Machine-learning estimates, not calculations

With ML-r2SCAN+rVV10, we obtain for V(110) on top of rutile-type MgF2(101) (remark: this method failed a lab check: a work of adhesion's change between two substrates) a work of separation of 0.9 J/m2.
With ML-r2SCAN+rVV10, we obtain for Mg(0001) on top of fluorite-type SrF2(111) (remark: this method failed a lab check: a work of adhesion's change between two substrates) a work of separation of 0.3 J/m2.
With ML-r2SCAN+rVV10, we obtain for hexagonal Pd2Ge(10-10) on top of hexagonal Co(10-10) a work of separation of 3.3 J/m2.
Calculations on hexagonal Er(10-10) on top of cubic TbHg(100) with ML-r2SCAN+rVV10 yield a work of separation of 2.5 J/m2.
With ML-r2SCAN+rVV10, we obtain for Cmcm YSi(010) on P-3m1 SrMg2As2(0001) (remark: this method failed a lab check: work of separation) a work of separation of 1.4 J/m2.
With ML-r2SCAN+rVV10, we obtain for RuAl(110) on top of spinel-type ZnAl2O4(001) (remark: this method failed a lab check: a work of adhesion's change between two substrates) a work of separation of 1.2 J/m2.
With ML-r2SCAN+rVV10, we obtain for P6222 NbGe2(10-10) on R-3m KErS2(10-14) (remark: this method failed a lab check: work of separation) a work of separation of 1.1 J/m2.
Calculations on Pm-3m Ca3SnO(110) on F-43m Li2AgSb(110) with ML-r2SCAN+rVV10 yield a work of separation of 1 J/m2.
With ML-r2SCAN+rVV10, we obtain for cubic Ni3Ge(111) on top of hexagonal AuSn(0001) a work of separation of 2.5 J/m2.
With ML-r2SCAN+rVV10, we obtain for orthorhombic Sr2PdO3(001) on top of hexagonal CaAgAs(0001) a work of separation of 0.8 J/m2.
With ML-r2SCAN+rVV10, we obtain for cubic Ir(110) on top of cubic LaMg(100) a work of separation of 4.7 J/m2.
Calculations on cubic LaCd(100) on top of TaN(11-20) [P-62m] with ML-r2SCAN+rVV10 yield a work of separation of 3.1 J/m2.
Calculations on cubic Ag(100) on top of tetragonal SrGa4(112) with ML-r2SCAN+rVV10 yield a work of separation of 1.6 J/m2.
Calculations on cubic Pd(110) on top of tetragonal RuO2(101) with ML-r2SCAN+rVV10 yield a work of separation of 2 J/m2.
Calculations on cubic Cu3NbSe4(110) on top of cubic GaP(110) with ML-r2SCAN+rVV10 yield a work of separation of 0.9 J/m2.
With ML-r2SCAN+rVV10, we obtain for P4/mmm PdHg(101) on Pnma NdRhO3(011) (remark: this method failed a lab check: work of separation) a work of separation of 1.7 J/m2.
Calculations on tetragonal CuInTe2(001) on top of cubic TmNiSb(100) with ML-r2SCAN+rVV10 yield a work of separation of 1.8 J/m2.
Calculations on cubic TbTe(100) on top of cubic InP(110) with ML-r2SCAN+rVV10 (remark: this method failed a lab check: work of separation) yield a work of separation of 0.8 J/m2.
With ML-r2SCAN+rVV10, we obtain for Fm-3m Al(100) on Fm-3m PbS(100) (remark: this method failed a lab check: work of separation) a work of separation of 0.8 J/m2.
With ML-r2SCAN+rVV10, we obtain for tetragonal CaWO4(001) on top of rhombohedral NaN3(01-12) a work of separation of 0.6 J/m2.
With ML-r2SCAN+rVV10, we obtain for cubic Ta(111) on top of cubic PrCd(111) a work of separation of 2.8 J/m2.
Calculations on cubic VH2(111) on top of orthorhombic TlAgTe(101) with ML-r2SCAN+rVV10 (remark: this method failed a lab check: work of separation) yield a work of separation of 0.6 J/m2.
Calculations on hexagonal MoN(10-10) on top of cubic Rb2S(110) with ML-r2SCAN+rVV10 (remark: this method failed a lab check: work of separation) yield a work of separation of 0.9 J/m2.
With ML-r2SCAN+rVV10, we obtain for I4/mcm CoSn2(110) on R-3c PrAlO3(0001) (remark: this method failed a lab check: work of separation) a work of separation of 0.9 J/m2.
Calculations on R-3m Bi4Se3(0001) on Pm-3m TiRe(111) with ML-r2SCAN+rVV10 yield a work of separation of 2.8 J/m2.
Calculations on hexagonal Nb2AlC(0001) on top of cubic AcH2(111) with ML-r2SCAN+rVV10 yield a work of separation of 2.3 J/m2.
Calculations on cubic NdZn(111) on top of monoclinic Ga4GeO8(20-1) with ML-r2SCAN+rVV10 (remark: this method failed a lab check: work of separation) yield a work of separation of 1.5 J/m2.
With ML-r2SCAN+rVV10, we obtain for tetragonal AlInP2(100) [zincblende (110)] on top of cubic HgF2(100) a work of separation of 3.1 J/m2.
With ML-r2SCAN+rVV10, we obtain for tetragonal Ag2ZnSnS4(001) on top of cubic KMgF3(100) a work of separation of 0.5 J/m2.
With ML-r2SCAN+rVV10, we obtain for R-3m Ba3As2O8(01-12) on Pnma Sb2Se3(100) a work of separation of 0.4 J/m2.
With ML-r2SCAN+rVV10, we obtain for tetragonal TaNi2(112) on top of cubic Li(100) a work of separation of 2.5 J/m2.
Calculations on tetragonal NbP(001) on top of hexagonal LaGa2(10-12) with ML-r2SCAN+rVV10 yield a work of separation of 2.7 J/m2.